Properties predicted by machine learning for possibly hypothetical materials (not first-principles results):

Compound  Symmetry  System  Theory  Remark  Result
Tm2ZrNi2  P-1  -  ML-DFT-r2SCAN  -  elastic shear modulus 24 GPa
a-Si31.6B4.9Ta4.1O17.3N42.2  -  -  ML-DFT-r2SCAN  a learned potential made the glass  static dielectric constant ε0 8
Fd-3m LaRu2(111) on top of Fm-3m ZrO2(110)  -  -  ML-r²SCAN+rVV10  this method failed a lab check  work of separation 2.0 J m⁻²
RaBa12O6(O2)7  I-4  -  ML-r²SCAN and HSE06  -  ε_inf 3.4
Eu2PtIn8  P4/mmm  -  ML-DFT-r2SCAN  -  K0 56 GPa
Bi3MoRhO9  Ia-3  (111) facet  ML-r²SCAN+rVV10  -  ionization potential 5.2 eV
RaDyTi3N8  P-1  (001) surface  ML-RPBE  -  H adsorption energy (RPBE) -0.2 eV
Gd4Mg3InS3N5  C2/m  neutral N-site vacancy, N-rich chemical potentials  ML-DFT-r2SCAN  -  E_f 2.7 eV
Nb3C2S2  P-3m1  (0001) facet  ML-DFT-r2SCAN  -  ΔE_H* (r2SCAN) 0.2 eV
SrMgZnGe2  I-4m2  (116) surface  ML-DFT-r2SCAN  -  electron work function 3.7 eV
monolayer SnO on Pd(110)  -  -  ML-r²SCAN+rVV10 with HSE06 band edges  this method failed a lab check  n-SBH 2.2 eV
Mg3Au3Al2  P63/mcm  -  ML-DFT-r2SCAN  -  estimated VBM–CBM gap 0.0 eV
LiCl(001)/Ir(001) interface  -  -  ML-r²SCAN+rVV10 with HSE06 band edges  -  n-SBH 4.2 eV
Sr2BaTcO6  P2_1/c  (111) facet  ML-DFT-r2SCAN  -  electron work function 3.6 eV
Mo3TaO8  Cmc2_1  -  ML-r²SCAN+U  -  effective mass of holes 5 m_0
MoPdPt  Pmmm  -  ML-DFT-r2SCAN  -  plasma energy ħω_p 6.2 eV
Zn4SSe3  R3m  -  ML-r²SCAN+rVV10  without LO-TO splitting  highest Γ-point phonon frequency 309 cm⁻¹
BaAg4Al4  P4_2/nmc  (111) facet  ML-DFT-r2SCAN  -  surface energy 0.9 J m⁻²
Pm-3m TlBr(100) on top of P-4m2 InGaSb2(100) [zincblende (110)]  -  -  ML-r²SCAN+rVV10  this method failed a lab check  work of separation 0.3 J m⁻²
C12H11BrO4Se  P-1  -  ML-r²SCAN+rVV10  -  effective mass of holes 6 m_0
a-Zr-Al-Ta-O (cation ratio Zr:Al:Ta = 84:10:6)  -  -  ML-DFT-r2SCAN  a learned potential made the glass  static dielectric constant ε0 22
amorphous Sn60Se28Te12  -  -  ML-r²SCAN+rVV10  a learned potential made the glass  mass density (ρ) 5.8 g/cm³
Hf2Ga  I4/mcm  (211) surface  ML-DFT-r2SCAN  -  electron work function 4.2 eV
a-Te-Si-Zn-Se (20 at.% Si, 16 at.% Zn and 16 at.% Se, balance Te)  -  -  ML-r²SCAN with HSE06's shift  a learned potential made the glass; this method failed a lab check  estimated band gap energy by the Tauc method 1.3 eV
InTa electrode on a-HfO2  -  -  ML-DFT-r2SCAN  a learned potential made the glass  ideal work of separation with unrelaxed surfaces 0.7 J m⁻²
Li3TaV2Ag4O11  P2/m  -  ML-DFT-r2SCAN  -  conduction-band effective mass 2.2 m_0
Ba8P5At  I-4  -  ML-r²SCAN+rVV10  -  elastic shear modulus 20 GPa
P6/mmm TiB2(0001) on top of R-3m CsICl2(12-32)  -  -  ML-r²SCAN+rVV10  this method failed a lab check  work of separation 2.6 J m⁻²
TbZr2Nb2Ge2  P3  (11-20) surface  ML-DFT-r2SCAN  -  surface energy 1.8 J m⁻²
WO3 (tungstic oxide)  P2_1/c  (110) facet, from the bulk band edges  ML-DFT-r2SCAN  -  ionization potential 8.6 eV
Au2HfO5  C2  -  ML-DFT-HSE06  -  ε_inf 5.1
RbAgF2  Cmcm  -  ML-r²SCAN and r²SCAN+rVV10  -  ε_inf 2.7